Surrogate-model predictions

wurtzite GaN, interstitial oxygen beside fluorine in place of one nitrogen atom
functional: surrogate HSE06
binding energy (Fermi level at the valence band's top): 0.29 eV

Ga2O3 (C2/m), mobile interstitial Co in the +2 charge state, β-phase
functional: ML-r2SCAN
migration energy: 0.32 eV

m-HfO2, C-on-O substitution as a nearest neighbour of an interstitial Na atom
functional: surrogate HSE06
neutral binding energy: 3.25 eV

monoclinic ZrO2, N interstitial adjacent to the Si-on-Zr substitution
functional: ML-HSE06
remark: shallow levels aren't counted
E(+2/+1) − E_VBM: 2.21 eV

germanium, nearest-neighbour pair of a single In atom replacing Ge and a single Zn atom replacing Ge
functional: surrogate HSE06
binding energy of the -2 complex: -0.27 eV

α-Al2O3, N interstitial and an extra Co atom between lattice sites side by side
functional: ML-HSE06
remark: shallow levels aren't counted
thermodynamic +4/+3 level above the valence band: 0.74 eV

hexagonal GeO2, beryllium replacing a germanium atom paired with scandium in place of one germanium atom
functional: surrogate HSE06
stabilization energy of the pair in Be_Ge(0) + Sc_Ge(-1) → Be_Ge–Sc_Ge(-1): 1.1 eV

sinoite (Si2N2O), V_O-Cl_i pair
functional: estimated HSE06
remark: shallow levels aren't counted
CBM-referenced depth of ε(0/-1): 3.32 eV

4H-SiC, interstitial F next to interstitial N
functional: estimated HSE06
charge-neutral pair binding energy: 2.77 eV

tetragonal SrTiO3 (I4/mcm), Ca_Sr-Cu_Sr complex
functional: ML-estimated HSE06
remark: shallow levels aren't counted
+1/0 level below the conduction band minimum: 2.86 eV

bixbyite In2O3 (Ia-3), complex of substitutional Mo on the In sublattice and Mo replacing an In atom
functional: estimated HSE06
binding energy, neutral complex from neutral partners: -0.67 eV

alpha-quartz SiO2 (P3221), As substituting for Si adjacent to a single B atom replacing Si
functional: ML-estimated HSE06
E_B (neutral): 3.99 eV

InGaZnO4 (P2/m), complex of the Te-on-O substitution and one Mg atom in place of a host Zn atom at nearest-neighbour separation, an ordered alloy
functional: estimated HSE06
complex binding energy with E_F at mid-gap: -0.06 eV

molybdenite (MoS2) (P63/mmc), C on S's site next to interstitial Mn
functional: surrogate HSE06
pair binding energy (C_S(-1) + Mn_i(+1) → C_S–Mn_i(0)): 2.22 eV

zinc-blende AlAs (F-43m), C at an interstitial site adjacent to the Cu_i defect
functional: estimated HSE06
remark: shallow levels aren't counted
+1/0 level, VBM-referenced: 0.99 eV

C-type Sc2O3, Mo on Sc's site next to N on O's site
functional: ML-HSE06
binding energy for Mo_Sc(+3) + N_O(+2) → Mo_Sc–N_O(+5): -1.38 eV

diamond cubic Si (Fd-3m), nearest-neighbor pair of an extra, interstitial Na atom and a Li interstitial
functional: ML-HSE06
binding energy when E_F lies at mid-gap: -0.33 eV

B4 ZnO, nearest-neighbour pair of an interstitial F atom and one Li atom in place of a host Zn atom
functional: ML-HSE06
remark: shallow levels aren't counted
0/-1 charge-state transition energy above the VBM: 0.95 eV

HfSiO4, mobile interstitial Mo carrying total charge +3, zircon-type
functional: ML-r2SCAN
kinetic barrier to long-range diffusion: 1.08 eV

diamond, Cu on interstitial sites carrying total charge -1
functional: estimated r2SCAN
kinetic barrier to long-range diffusion: 0.9 eV

HfZrO4 (Pc), Ti_Hf-W_Hf pair, an ordered alloy
functional: surrogate HSE06
remark: shallow levels aren't counted
+4/+3 level relative to the VBM: 0.22 eV

zinc-blende GaAs, diffusing Ge interstitials, q = +1
functional: ML-HSE06
hopping barrier for long-range diffusion: 0.87 eV

wurtzite AlN, complex of an extra, interstitial Co atom and a Ni interstitial
functional: estimated HSE06
defect-pair binding energy for Co_i(+2) + Ni_i(+2) → Co_i–Ni_i(+4): -1.67 eV

rutile SnO2 (P42/mnm), nearest-neighbour pair of the Mg_Sn substitutional defect and a single O vacancy
functional: surrogate HSE06
remark: shallow levels aren't counted
+2/+1 level, VBM-referenced: 0.31 eV